compound, symmetry, case, functional, energy to exchange two nearby atoms [eV]
InMg2CuS4, "Pmn21, orthorhombic", "copper–magnesium anti-site defect pair, charge: 0", ML-r²SCAN, 0.3
YPtAlO5, Pbam, "Al and Y on each other's sites, charge: 0", ML-r²SCAN, 3.5
ordered Mg0.25Cd0.75Se, "P-43m, cubic", "cadmium–magnesium anti-site defect pair, charge: 0", ML-r2SCAN+rVV10, 0.0
ordered Sn0.625Ge0.375, "I4/mcm, tetragonal", "germanium–tin anti-site defect pair, charge: 0", ML-r²SCAN, 0.0
Ca2Sr3Si2N6, "C2/c, monoclinic", "strontium–calcium anti-site defect pair, charge: 0", ML-r²SCAN, 0.5
Ga4Ra3O9, "P-1, triclinic", "gallium–radium anti-site defect pair, charge: 0", ML-r²SCAN, 3.3
SrY3ScSbP3Ir3, P-6m2, "Ir and Y on each other's sites, charge: 0", ML-r²SCAN, 4.6
Nb2Ru3Zn, P4/mmm, "Nb and Zn on each other's sites, charge: 0", ML-r²SCAN, 0.0
RhIr7Si16, "Fm-3m, cubic", "iridium–rhodium anti-site defect pair, charge: 0", ML-r²SCAN, -0.1
Sr3La3Al2Si6Pd16, "R3m, rhombohedral", "strontium–palladium anti-site defect pair, charge: 0", ML-r²SCAN, 2.3
NbTi2O6, "C2/m, monoclinic", "niobium–titanium anti-site defect pair, charge: 0", ML-r2SCAN+U, -0.3
ZnLa2BaTe4S, "I4/mcm, tetragonal", "lanthanum–sulfur anti-site defect pair, charge: 0", ML-r2SCAN+rVV10, 6.1
Zn2Pd4Ti3, "C2/m, monoclinic", "palladium–zinc anti-site defect pair, charge: 0", ML-r²SCAN, 0.3
NbSe5, "Cmcm, orthorhombic", "selenium–niobium anti-site defect pair, charge: 0", ML-r2SCAN+rVV10, 2.5
Bi4PtPd15, "P4/mmm, tetragonal", "palladium–platinum anti-site defect pair, charge: 0", ML-r²SCAN, 0.1
C4GaZn3, "Pmmm, orthorhombic", "zinc–gallium anti-site defect pair, charge: 0", ML-r²SCAN, -0.1